At the ML-r²SCAN+rVV10 with HSE06 band edges level, a Si₃Ge(112) [P4̄m2] [diamond structure (110)]/MgAl₂Se₄(0001) [R3̄m] stack, coincidence cell 2 shows a valence band offset E_v(Si₃Ge) − E_v(MgAl₂Se₄) of 0.25 eV.
At the ML-DFT-r2SCAN level, monoclinic BaGdGaTiO₆ (#11) shows a formation energy from the elements of -3.16 eV/atom.
At the ML-r²SCAN+rVV10 level, triclinic Ge₁₂Li₁₄P₂O₂ (#2) shows a formation energy from the elements of -0.64 eV/atom.
At the ML-r²SCAN+rVV10 with HSE06 band edges level, the Ga(001) [Cmce]/PbTiO₃(100) [P4mm] contact (remark: this method failed a lab check) shows an E_c − E_F at the interface of 0.45 eV.